Estimates for ideal, clean interfaces

TaO₂(110) (P4₂/mnm)/AlF₃(101̄4) (R3̄c) stack by surrogate r²SCAN+rVV10 (remark: this method failed a lab check: work of separation) => work of separation (WoS) 1.2 J/m²
Ru₂Si(010) (Pnma)/Fe₄N(100) (Pm3̄m) stack by surrogate r²SCAN+rVV10 => work of separation (WoS) 5 J/m²
Pd(111) (Fm3̄m)/PtTe(0001) (R3̄m) stack by surrogate r²SCAN+rVV10 => work of separation (WoS) 2 J/m²
I4/m Ga2Te5(101) on Pnma LaFeO3(100) by surrogate r²SCAN+rVV10 => work of separation (WoS) 0.9 J/m²
LaNi₂(100) (Fd3̄m)/YZn(100) (Pm3̄m) stack by surrogate r²SCAN+rVV10 => work of separation (WoS) 2.8 J/m²
P63/mmc Ru(0001) on R-3m Sr3V2O8(0001) by surrogate r²SCAN+rVV10 (remark: this method failed a lab check: work of separation) => work of separation (WoS) 0.9 J/m²
Ta(100) (Im3̄m)/La₁₀Si₈O₃(101̄0) (P6/mmm) stack by surrogate r²SCAN+rVV10 => work of separation (WoS) 2.9 J/m²
ZnCr₂O₄(100) (Fd3̄m)/SiSe₂(010) (Ibam) stack by surrogate r²SCAN+rVV10 => work of separation (WoS) 0.7 J/m²
Ir₃Si(101) (I4/mcm)/Cr₃Si(100) (Pm3̄n) stack by surrogate r²SCAN+rVV10 => work of separation (WoS) 4.9 J/m²
Pt₂Si(100) (I4/mmm)/Nb(110) (Im3̄m) stack by surrogate r²SCAN+rVV10 => work of separation (WoS) 4.2 J/m²
Co(0001) in contact with MoC(101̄1) by surrogate r²SCAN+rVV10 (remark: this method has passed no lab check, and failed one on pairs that react) => interfacial cleavage energy 4 J/m²
Ni(111) in contact with Al-terminated AlB₂(0001) by surrogate r²SCAN+rVV10 (remark: this method has passed no lab check, and failed one on pairs that react) => interfacial cleavage energy 4.8 J/m²
ZrTe(101̄1) (P6̄m2)/Mo₃B₂(110) (P4/mbm) stack by surrogate r²SCAN+rVV10 => work of separation (WoS) 3.3 J/m²
CuPd(110) on Ta2Si(112) (CuAl2 structure) by surrogate r²SCAN+rVV10 (remark: this method has passed no lab check, and failed one on pairs that react) => interfacial cleavage energy 4 J/m²
PtSi(011) (Pnma)/HoTl(110) (Pm3̄m) stack by surrogate r²SCAN+rVV10 => work of separation (WoS) 2.5 J/m²
I41/a BaWO4(101) on P63/mmc Al5C3N(0001) by surrogate r²SCAN+rVV10 => work of separation (WoS) 0.6 J/m²
Mo₂N(100) (I4₁/amd)/Pb₂ZrTiO₆(110) (I4mm) [perovskite (100)] stack by surrogate r²SCAN+rVV10 (remark: this method failed a lab check: work of separation) => work of separation (WoS) 2.7 J/m²
RuAl(111) (Pm3̄m)/K(110) (Im3̄m) stack by surrogate r²SCAN+rVV10 => work of separation (WoS) 1.4 J/m²
BaGeF₆(101̄0) (R3̄m)/Zr₃GeO₈(001) (I4̄2m) stack by surrogate r²SCAN+rVV10 => work of separation (WoS) 0.6 J/m²
Al₅C₃N(0001) (P6₃/mmc)/CaCN₂(011̄2) (R3̄m) stack by surrogate r²SCAN+rVV10 => work of separation (WoS) 0.6 J/m²
PdS₂(001) (Pbca)/LiF(100) (Fm3̄m) stack by surrogate r²SCAN+rVV10 => work of separation (WoS) 0.3 J/m²
Pm-3n V3Sb(100) on P2/c ScTaO4(110) by surrogate r²SCAN+rVV10 (remark: this method failed a lab check: work of separation) => work of separation (WoS) 1.9 J/m²
CuAu(110) (P4/mmm)/RuAl(100) (Pm3̄m) stack by surrogate r²SCAN+rVV10 => work of separation (WoS) 3.6 J/m²
TaVO₅(101) (Pnma)/BaSiO₃(001) (P2₁2₁2₁) stack by surrogate r²SCAN+rVV10 => work of separation (WoS) 0.4 J/m²
Te(101̄0) (P3₁21)/ScVO₄(100) (I4₁/amd) stack by surrogate r²SCAN+rVV10 => work of separation (WoS) 0.3 J/m²
ScAlN₂(110) (Pmc2₁) [wurtzite (10-10)]/RuSi(110) (P2₁3) stack by surrogate r²SCAN+rVV10 => work of separation (WoS) 2.7 J/m²
TiSi₂(001) (Fddd)/CuAu(001) (P4/mmm) stack by surrogate r²SCAN+rVV10 => work of separation (WoS) 3.4 J/m²
P3121 BaZnO2(0001) on P63/mmc MoTe2(0001) by surrogate r²SCAN+rVV10 => work of separation (WoS) 0.3 J/m²
Rh(111) in contact with Hf-terminated SrHfO₃(010) by surrogate r²SCAN+rVV10 (remark: this method failed a lab check: a work of adhesion's change between two substrates) => interfacial cleavage energy 1.7 J/m²
P63/mcm Y5Si3(0001) on Fddd RuGa2(001) by surrogate r²SCAN+rVV10 (remark: this method failed a lab check: work of separation) => work of separation (WoS) 2.6 J/m²
SiTe₂(011̄1) (P3̄m1)/Ce₂N₂Se(011̄1) (P3̄m1) stack by surrogate r²SCAN+rVV10 (remark: this method failed a lab check: work of separation) => work of separation (WoS) 1.2 J/m²
La(111) on B-ended MoB2(0001) (rhombohedral MoB2 structure) by surrogate r²SCAN+rVV10 (remark: this method has passed no lab check, and failed one on pairs that react) => interfacial cleavage energy 3.9 J/m²